Approximate values from a learned model for possibly hypothetical materials.

When amorphous Ge$_{37}$Te$_{28}$As$_{27}$S$_{8}$ is calculated with ML-r2SCAN+D3 (remark: a learned potential made the glass), the formation energy is 0.05 eV/atom.

We ran ML-DFT (r2SCAN) on a (11$\bar{2}$0) slab of CaO$_{3}$Zn$_{2}$ [#169] and found that its ionization energy is 5.09 eV.